Estimates for ideal, clean interfaces

We ran ML-estimated r2SCAN+rVV10 on Ta2Ni(110) [I4/mcm] deposited on TaNi3(100) [Pmmn] and found that its work of separation W_sep is 5.5 J m⁻².

We ran ML-estimated r2SCAN+rVV10 on P42/mnm TaO2(101) on Cmcm Fe3Al2Si4(010) and found that its work of separation W_sep is 2.32 J m⁻².

When the interface between Sr(001) and Ti2N(111) is calculated with ML-estimated r2SCAN+rVV10 (remark: this method has passed no lab check, and failed one on pairs that react), the work of separation W_sep is 1.29 J m⁻².

When P6/mmm SrPd5(10-10) on P-3c1 Mg4Ta2O9(0001) is calculated with ML-estimated r2SCAN+rVV10 (remark: this method failed a lab check: work of separation), the work of separation W_sep is 1.01 J m⁻².

We ran ML-estimated r2SCAN+rVV10 on Pa(110) [I4/mmm] deposited on HfIr3(111) [Pm-3m] and found that its work of separation W_sep is 5.35 J m⁻².

When K2S3(010) [Cmc21] deposited on NiSi3P4(100) [I-42m] is calculated with ML-estimated r2SCAN+rVV10, the work of separation W_sep is 0.97 J m⁻².

We ran ML-estimated r2SCAN+rVV10 on Bi3Se4(0001) [R-3m] deposited on SiGe(110) [F-43m] (remark: this method failed a lab check: work of separation) and found that its work of separation W_sep is 1.43 J m⁻².

We ran ML-estimated r2SCAN+rVV10 on ZrIr3(100) [Pm-3m] deposited on ZnAs2(100) [P21/c] (remark: this method failed a lab check: work of separation) and found that its work of separation W_sep is 2.89 J m⁻².